ML estimates for possibly hypothetical materials.

Task: estimate the ML-HSE06 + SOC result for Li3Y2AcS6 [C2/m].
Answer: effective mass (holes) 1.06 mₑ